A fitted model's guesses for real and hypothetical materials (not simulated directly)

Compound & Symmetry & System & Method & Remark & Result \\
\hline
V3Co3Pt2 & C2/m, No. 12 & - & ML-r2SCAN & - & plasma frequency 2.86 eV \\
amorphous Zr–Ta–Hf–Y–O (10.8 at.% Zr, 10.5 at.% Ta, 8.9 at.% Hf, 1.6 at.% Y and 68.2 at.% O) & - & - & ML-r2SCAN+rVV10 & a learned potential made the glass & density 7.46 g/cm^3 \\
Ti4HgBi2 & I4/mcm & (110) surface & ML-RPBE & - & E_ads(H) from RPBE -0.89 eV \\
amorphous La64Ti27Zr5Ta4 oxide & - & - & ML-r2SCAN & a learned potential made the glass & ε(0) 24.6 \\
Ni3SnAs2WO12 & P3, No. 143 & - & ML-r2SCAN+U & - & predicted bandgap 1.80 eV \\
Li2DyIO6 & R3, No. 146 & lithium vacancy defect (Vac(Li)) & ML-r2SCAN with HSE06 band edges & further charges may be stable; 4f levels left out & (0/−) acceptor level above the valence band 1.33 eV \\
YPd2Al & R3m, No. 160 & - & ML-r2SCAN & - & plasma frequency 5.57 eV \\
LuCu7C12(211) surface & Im-3, No. 204 & - & ML-r2SCAN & - & surface formation energy 0.87 J/m² \\
Ca3BiGe & Pm-3m, No. 221 & migration of the calcium vacancy, ion charge: 2, path: the easiest & ML-HSE06 on a learned potential's paths & - & migration energy 0.49 eV \\
Rh(111)/Hf-terminated HfB2(0001) stack & - & - & ML-r2SCAN+rVV10 & this method failed a lab check & ideal work of separation 6.14 J/m² \\
Cu(110)/single-layer Bi2Se3 contact & - & - & ML-r2SCAN+rVV10 & - & W_ad (unrelaxed) 1.64 J/m² \\
Y2Ru2O7 pyrochlore & - & - & ML-PBEsol+U & - & ion-clamped dielectric constant 7.26 \\
Si0.0625Ge0.9375/Mn0.5625Sn0.4375 on GaAs(001) & - & - & ML-HSE06 + SOC & this method failed a lab check & hole barrier from Si0.0625Ge0.9375 into Mn0.5625Sn0.4375 0.38 eV \\
amorphous Hf0.9Al0.1O1.95 on Si & - & - & ML-r2SCAN with hybrid band edges & a learned potential made the glass; this method failed a lab check & conduction-band offset ΔE_c (Hf0.9Al0.1O1.95 relative to Si) 1.55 eV \\
CdSe/Cd0.5Mg0.5S0.5Se0.5 heterojunction, (110) orientation, at the in-plane lattice constant of GaSb & - & - & ML-HSE06 + SOC & this method failed a lab check & hole barrier from CdSe into Cd0.5Mg0.5S0.5Se0.5 0.48 eV \\
amorphous Si–Hf–Ti–O (18.3 at.% Si, 10 at.% Hf, 5 at.% Ti and 66.7 at.% O) & - & - & ML-r2SCAN with HSE06's shift & a learned potential made the glass; this method failed a lab check & predicted E_g (Tauc) 4.55 eV \\
amorphous Hf–Ti–O (26 at.% Hf, 7.3 at.% Ti and 66.7 at.% O) & - & - & ML-r2SCAN & a learned potential made the glass & ε(0) 21.0 \\
amorphous Hf–Al–O–N (33.1 at.% Hf, 6.3 at.% Al, 30.3 at.% O and 30.3 at.% N) & - & - & ML-r2SCAN & a learned potential made the glass & ε(0) 22.8 \\
Y6Nb3Cu3Sn3C4 & P4/mmm & - & ML-r2SCAN & - & compression modulus 111 GPa \\
Sr2LaTaO6 & P21/c, No. 14 & - & ML-HSE06 & - & ion-clamped dielectric constant 3.88 \\
Fm-3m LiI(110) deposited on Immm Na2PtO2(001) & - & - & ML-r2SCAN+rVV10 & this method failed a lab check & ideal work of separation 0.46 J/m² \\
AgP4 & P-1, No. 2 & - & ML-r2SCAN & without LO-TO splitting & maximum zone-center phonon frequency (no LO-TO splitting) 484 1/cm \\
Ni3Pd4Ga2 & C2/m, No. 12 & - & ML-r2SCAN & - & ΔE_f -0.30 eV/atom \\
TiN(001)/SrO-terminated SrTiO3(001) stack & - & - & ML-r2SCAN+rVV10 with HSE06 band edges & - & electron barrier height 0.08 eV \\
amorphous GeTeSe (atomic ratio Ge:Te:Se = 29:24:47) & - & - & ML-r2SCAN+rVV10 & a learned potential made the glass & energy of formation -0.11 eV/atom \\
Y2LaN3(10-12) surface & P-3m1, No. 164 & from the bulk band edges & ML-HSE06 & - & VBM depth below vacuum 3.50 eV \\
ZrPd6Sn & P4/mmm & (102) surface & ML-r2SCAN & - & E_ads(F) from r2SCAN -1.68 eV \\
Hf2Ga6Sn3Pd4Pt33 & I4/mmm, No. 139 & - & ML-r2SCAN & - & predicted bandgap 0.00 eV \\
CdSeO3 & P21/c, No. 14 & - & ML-r2SCAN & - & electron effective mass m* 1.05 mₑ \\
amorphous Al52B32Si16 oxide & - & - & ML-r2SCAN+rVV10 & a learned potential made the glass & E 89 GPa \\
GdZn3B6H6Ru2 & P21/c, No. 14 & - & ML-r2SCAN & - & ΔE_f -0.19 eV/atom \\
HfRh(001) surface & P2/m, No. 10 & - & ML-r2SCAN & - & WF 4.13 eV \\